The following values are all machine-learning estimates of the named functional's results, rather than calculations or measurements. Some random noise has been added.

What does ML-predicted HSE06 give for the association energy (energy released on pairing, with all species neutral) of a defect pair in SiGe, ordered as zinc blende (the real alloy is random) with interstitial Au next to Cd substituting for Si? 1.4 eV.
The ML-predicted r2SCAN result for the relaxed work of separation (cost per unit area of detaching the film, with the impurity on the more favourable face) of Ta(110)/ZrN(001) (rock salt structure) with 1 ML of O between film and substrate (remark: not checked against measurements) is 2.0 J/m².
ML-predicted HSE06 predicts the binding energy for β-Si3N4 containing the C-on-Si substitution and the Ta interstitial as nearest neighbours (remark: all defects neutral) to be about 2.7 eV.
For reference, the ML-predicted HSE06 pair binding strength (energy by which the neutral pair lies below its separate neutral constituents) for the O interstitial in the first coordination shell of the N-on-O substitution in ZrO2 is about 1.2 eV.
For the separation energy per unit area (after relaxation, impurity kept on the side that minimizes the energy) for the Cu(111)/C40-type TaSi2(0001) interface after the addition of S at a dose of 2.5e14 cm^-2 (remark: not checked against measurements), the ML-predicted r2SCAN value is 1.8 J/m².
If ML-predicted HSE06 is used for a complex of an interstitial Cu atom and Hf at an interstitial site at nearest-neighbour separation in WS2 (P63/mmc), the resulting pairing energy (isolated neutral defects minus neutral pair, positive if bound) is about 0.4 eV.
Evaluating the neutral-pair binding energy (positive when the pair is more stable than its separate neutral parts) for a pair of adjacent defects in Ge (Fd-3m) comprising Ni at an interstitial site and substitutional Sb with ML-predicted HSE06 gives 0.3 eV.
ML-predicted r2SCAN segregation energy (minimum dopant energy over interface sites minus its energy within the semiconductor) for Ga occupying one Si site at the interface that Si(111) forms with Rh2Si (remark: an idealized interface): -0.82 eV.
Question: For an interface between Sr and Si(001) containing the Mo interstitial (remark: an idealized interface), what is the segregation energy (negative when the best interface site is more stable than a site inside the semiconductor) in ML-predicted r2SCAN? Answer: -1.6 eV.
If you need the binding energy (neutral pair relative to its separate neutral parts, positive if bound) for interstitial Zn adjacent to Pd at a site normally held by Ge in SiGe, ordered as zinc blende (the real alloy is random), ML-predicted HSE06 gives about 1.71 eV.
For a system consisting of Sn(100) on Ta-ended aluminium diboride-type TaB2(0001) with 9.1 atoms of O per square nanometre trapped beneath the film (remark: this method has passed no lab check, and failed one on pairs that react), the ML-predicted r2SCAN+rVV10 relaxed work of separation (impurity left on the energetically preferred surface) is 0.79 J/m2.
Applied to scheelite-type CaMoO4(001) covered first with 0.92 ML of H and then with Au(001) (remark: not checked against measurements), ML-predicted r2SCAN gives the relaxed interfacial work of separation as 0.0 J/m².
The ML-predicted HSE06 pairwise binding energy for rutile GeO2 with a single Ag interstitial sitting right next to S at a site normally held by O (remark: all defects neutral) is about 0.3 eV.
The table lists the ML-predicted HSE06 pair dissociation energy (energy needed to split the neutral pair into isolated neutral defects) for a pair of adjacent defects in monolayer MoTe2 comprising the Ti adatom and Y at a site normally held by Te as about 1.0 eV.
